Estimates, from a fitted model

Columns: ML-estimated shear modulus [GPa]; ML-estimated volume per atom [Å^3]; ML-estimated formation enthalpy [eV/atom]
Na2SmF5 (sodium samarium fluoride) 26.5 13.75 -3.7
Eu2ZnAs2 (europium zinc arsenide) 33.6 25.8 -1.2
Ti-Co-Ni compound TiCoNi 72 12.50 -0.37
Mn-Ru compound MnRu (#194) 105 13.30 -0.09
Ba0.3K0.7Fe2As2 29.8 20.5 -0.44
Ni2SiS4 40.5 16.51 -0.63
CsKO (cesium potassium oxide) 8.5 26.1 -1.3
Cu4C60 (copper carbide) 105 8.73 0.21
HoFe5Ge5 (holmium iron germanide) 81 14.18 -0.31
Mn-Os compound Mn7Os 82 12.83 -0.06
MgMn2O5 (magnesium manganese oxide) 74 10.52 -2.2
La8Co7.7GaGe37.3 47.1 19.00 -0.44
Ca4Fe2Sn9N10 (calcium iron tin nitride) 38.4 17.05 -0.41
AgGa0.82In0.18Se2 (silver gallium indium selenide) 16.6 24.8 -0.51
LiCl0.05I0.95 12.0 26.8 -1.4
Mn1.944Sr0.486Fe0.47Ca0.12Al1.98Si3O12 99 10.09 -3.0
CeTiMn2 33.1 18.19 -0.18
Sc5O4Ge10 43.6 17.05 -1.4
Mg2Ge0.95Si0.05 46.7 21.7 -0.36
Cr-Cu compound CrCu2 55 12.49 0.09
ZnH4SO6 19.2 9.43 -1.4
C0.95N0.05 92 9.03 0.05
Be2In2GeS7 25.4 20.7 -0.8
Sb10Ni4Sn2 40.5 22.7 -0.20
Mn2.187Ni0.243Fe0.47Ca0.12Al1.98Si3O12 97 9.80 -2.9
Zr3GeC2 116 15.05 -1.0
Zn2Si (zinc silicide) 51 17.36 -0.06
Cr6Ge2C3S7 57 14.61 -0.45
NaH3S0.8N9.2O2 9.1 11.55 -0.09
O2Ni2AlSb 51 13.28 -1.4
Ni2Se4Si 30.2 18.78 -0.46
CuS0.947O0.053 22.8 16.53 -0.26